According to ML-r2SCAN+rVV10 shifted to the HSE06 gap, Rb12SrZnTe8 [Cm] has an index of refraction at 589 nm of 2.11.
According to ML-r2SCAN+rVV10 shifted to the HSE06 gap, alpha-AlH6Li3 has an index of refraction at 589 nm of 1.87.
According to ML-r2SCAN+rVV10 shifted to the HSE06 gap, C18H12Cl2F4N2 [P-1, No. 2] has an index of refraction at 589 nm of 1.86.
At the ML-r2SCAN+U shifted to the HSE06 gap level, Dy2O6TiZn [P2_1/c, No. 14] shows an index of refraction at 589 nm of 2.16.
According to ML-r2SCAN+U shifted to the HSE06 gap, BrFeO6TaV3 [P-1, No. 2] has an index of refraction at 589 nm of 2.58.
According to ML-r2SCAN+rVV10 shifted to the HSE06 gap, Ge3Li5N3O8 [Pca21] has an index of refraction at 589 nm of 1.73.
According to ML-r2SCAN+rVV10 shifted to the HSE06 gap, C34H22I6O14Zn4 [P-1] has an index of refraction at 589 nm of 1.92.
According to ML-r2SCAN+rVV10 shifted to the HSE06 gap, Ca3In2Sb4 [C2/c, No. 15] has an index of refraction at 589 nm of 4.61.
According to ML-r2SCAN+rVV10 shifted to the HSE06 gap, Cu2S3Si [C2, No. 5] has an index of refraction at 589 nm of 2.91.
At the ML-r2SCAN shifted to the HSE06 gap level, C2LiNb3O12 [R-3c, No. 167] shows an index of refraction at 589 nm of 2.09.
According to ML-r2SCAN+U shifted to the HSE06 gap, CoCr4O12RaTe [C2, No. 5] has an index of refraction at 589 nm of 2.09.
According to ML-r2SCAN shifted to the HSE06 gap, Br3CsCu [P2_1/c, No. 14] has an index of refraction at 589 nm of 2.24.
At the ML-r2SCAN+rVV10 shifted to the HSE06 gap level, C13H9ClN2O2S [P-1, No. 2] shows an index of refraction at 589 nm of 1.97.
According to ML-r2SCAN shifted to the HSE06 gap, Al2MgO6Ti [C2/c, No. 15] has an index of refraction at 589 nm of 1.85.
At the ML-r2SCAN shifted to the HSE06 gap level, InAgF3 [I4/mcm] shows an index of refraction at 589 nm of 1.93.
At the ML-r2SCAN+U+rVV10 shifted to the HSE06 gap level, Al2TiI8 [C2/c] shows an index of refraction at 589 nm of 2.05.